According to ML-r2SCAN, ScPd2Al5 intermetallic [Immm, no. 71] has a shear modulus of 49 GPa.
At the ML-r2SCAN+rVV10 level, Br2 H12 N2 O2 Re12 Yb1 [P-1, no. 2] shows a shear modulus of 19.4 GPa.
At the ML-r2SCAN level, As1 Te1 Zr1 [Immm, no. 71] shows a shear modulus of 58 GPa.
According to ML-r2SCAN, TaNi12LiZn2 intermetallic [I4/mmm, no. 139] has a shear modulus of 88 GPa.
At the ML-r2SCAN level, La1 Li2 Sb1 Te2 Zn2 [P-1, no. 2] shows a shear modulus of 21.5 GPa.
At the ML-r2SCAN level, Al2 As2 Bi4 Hf18 Zn1 [P4/mmm, no. 123] shows a shear modulus of 57 GPa.
At the ML-r2SCAN level, the yttrium selenide Y5Se6 [C2/m, no. 12] shows a shear modulus of 41.5 GPa.
According to ML-r2SCAN, GaZn2Sn2 intermetallic [Cmcm, no. 63] has a shear modulus of 18.8 GPa.
According to ML-r2SCAN, ScZrCoAl intermetallic [R3m, no. 160] has a shear modulus of 51 GPa.
At the ML-r2SCAN level, Y8GeC3S4 [R-3m] shows a shear modulus of 72 GPa.
At the ML-r2SCAN level, Sr3Nb5AlPt intermetallic [P6322, no. 182] shows a shear modulus of 28.3 GPa.
According to ML-r2SCAN, the gadolinium dysprosium hafnium oxide Gd2Dy2Hf3O12 [P21, no. 4] has a shear modulus of 88 GPa.